Values estimated by a neural network for possibly hypothetical materials (not calculations).

[ML-r2SCAN+rVV10 with HSE06 band edges] anti-Ruddlesden–Popper Ca4Bi2O(001) grown on hexagonal Si3N4(10-10): valence offset (film less substrate) = 2.8 eV
[ML-r2SCAN+rVV10] Na2W2O7 in P-1: hole mass = 7 m_e
[ML-r2SCAN on a learned potential's paths] C3O8Sn in P2, monoclinic, oxygen vacancy hopping, ion charge: -2, path: the easiest: migration barrier = 0.9 eV
[an ML model of a learned potential] amorphous (Al2O3)0.311(SiO2)0.432(MgO)0.216(La2O3)0.041: density = 2.9 g/cm³
[ML-r2SCAN+rVV10 with HSE06 band edges] Ag3As2Rb3 in R-3m, rhombohedral, silver monovacancy (V_Ag) (remark: further charges may be stable): transition level above valence band (0/-1) = 0.9 eV
[ML-DFT-HSE06] BaCaO3Zn in Cmcm, orthorhombic: estimated band gap = 4.3 eV
[an ML model of a dielectric-dependent hybrid + SOC] LaAlO3/KNbO3 heterojunction, coherently strained to (001)-oriented CaTiO3 (remark: this method failed a lab check): hole barrier from the first layer into the second = 0.0 eV
[ML-r2SCAN with HSE06's shift] amorphous Sb50Se21S29 (remark: a learned potential made the glass; this method failed a lab check): estimated Tauc gap = 1.0 eV
[ML-DFT-r2SCAN] Ba3Au4Sb4 in Immm: estimated band gap = 0.0 eV
[ML-DFT-HSE06] AgF6NiSc in P-31c, trigonal: estimated band gap = 4.8 eV
[an ML model of a dielectric-dependent hybrid + SOC] NaNbO3/CaSnO3 heterojunction, coherently strained to (001)-oriented LaGaO3 (remark: this method failed a lab check): hole barrier from the first layer into the second = 0.6 eV
[an ML model of the study of a defect (r2SCAN, against HSE06's band edges)] La3InS6 in Cmc21, interstitial N (remark: further charges may be stable): defect's formation energy in mid-gap, under the growth that favours it = 3.2 eV